Estimates, from a fitted model

# ML-estimated atomic volume [Å³]; ML-estimated thermal conductivity λ [W/(m K)]; ML-estimated Debye temperature [K]; ML-estimated bulk modulus K [gigapascals]; ML-estimated highest Γ-point phonon frequency [cm⁻¹]
Cu2Sn0.97HgGe0.03Se4 = 24.3 1.58 200 60 238
NaAlBi2PbO7 = 14.01 1.19 300 79 739
H9NaO12Re5Rh2 = 10.93 2.58 310 67 2141
SnGeO4 = 10.64 36.9 610 223 852
Rb2Zn3S4 = 24.0 1.40 250 33.9 363
Hg3Cu5O4 = 15.42 1.78 170 66 587
KRb2Rh0.85In0.15F6 (Fm-3m) = 17.58 0.93 270 38.1 555
Sr3GaRhS6 = 22.4 1.07 300 61 385
Na2Al1.4Cr0.6Sb3 = 27.1 1.42 190 31.5 342
Ba3InFe3O9 = 14.26 3.18 390 128 676
AlH18I4N10O3F5 = 12.80 1.11 210 13.0 3182
Sr7Al2Ge2 = 35.0 0.66 220 28.2 222
RbYbSiSe4 = 28.3 0.96 160 27.0 420
KLuSb2S6 = 25.4 0.88 200 26.8 364
Na11Al6Bi9 = 29.0 1.53 170 26.8 320
YIn5Nb = 22.8 28.9 260 77 202